Estimates for ideal, clean interfaces

Ta2Si (112) on top of NbSi2 (0001); ML-estimated r2SCAN+rVV10; work of separation: 4.4 J/m2
KF (100) on top of AgBr (100); ML-estimated r2SCAN+rVV10; work of separation: 0.3 J/m2